1. orthorhombic lead zirconate (100)/cubic lead telluride (100) interface: ML-r2SCAN+rVV10 with HSE06 band edges ΔEv (film relative to the substrate) -1.22 eV
2. cubic strontium titanate (100)/tetragonal SrAu2O4(110) interface: ML-r2SCAN+rVV10 with HSE06 band edges ΔEv (film relative to the substrate) -0.31 eV
3. cubic gallium phosphide (110)/orthorhombic barium titanate (100) interface: ML-r2SCAN+rVV10 with HSE06 band edges ΔEv (film relative to the substrate) 2.35 eV
4. hexagonal copper scandium oxide (10-10)/tetragonal HgCdTe2(100) [zincblende (110)] interface: ML-r2SCAN+rVV10 with HSE06 band edges ΔEv (film relative to the substrate) -0.91 eV
5. monoclinic scandium niobate (010)/pyrochlore lanthanum zirconate (110) interface: ML-r2SCAN+rVV10 with HSE06 band edges ΔEv (film relative to the substrate) -0.26 eV
6. rhombohedral GST124(0001)/cubic indium antimonide (110) interface: ML-r2SCAN+rVV10 with HSE06 band edges ΔEv (film relative to the substrate) -0.09 eV
7. cubic indium antimonide (110)/hexagonal magnesium telluride (10-10) interface: ML-r2SCAN+rVV10 with HSE06 band edges ΔEv (film relative to the substrate) 1.35 eV
8. orthorhombic platinum dioxide (010)/orthorhombic ruthenium diarsenide (010) interface: ML-r2SCAN+rVV10 with HSE06 band edges ΔEv (film relative to the substrate) -0.27 eV
9. tetragonal zinc fluoride (110)/indium monoselenide (0001) (P-6m2) interface: ML-r2SCAN+rVV10 with HSE06 band edges ΔEv (film relative to the substrate) -4.57 eV
10. cubic Ca3SnO(100)/trigonal CaCd2Sb2(0001) interface: ML-r2SCAN+rVV10 with HSE06 band edges ΔEv (film relative to the substrate) 0.96 eV
11. ε-GaSe(0001)/orthorhombic SrSi6N8(110) interface, fit 2: ML-r2SCAN+rVV10 with HSE06 band edges ΔEv (film relative to the substrate) 1.04 eV
12. trigonal germanium dioxide (10-11)/trigonal AgScSe2(10-12) interface, fit 4: ML-r2SCAN+rVV10 with HSE06 band edges ΔEv (film relative to the substrate) -3.71 eV
13. rhombohedral NaTlO2(10-14)/tetragonal Ba4Sb2O(001) interface: ML-r2SCAN+rVV10 with HSE06 band edges ΔEv (film relative to the substrate) -2.39 eV
14. cubic lithium bromide (110)/orthorhombic ruthenium diantimonide (101) interface: ML-r2SCAN+rVV10 with HSE06 band edges ΔEv (film relative to the substrate) -2.91 eV
15. rhombohedral MgAl2Se4(0001)/spinel cobalt(II,III) oxide (100) interface: ML-r2SCAN+rVV10 with HSE06 band edges ΔEv (film relative to the substrate) 1.30 eV
16. L-Mg2NF(001)/cubic gallium nitride (100) interface: ML-r2SCAN+rVV10 with HSE06 band edges ΔEv (film relative to the substrate) -0.22 eV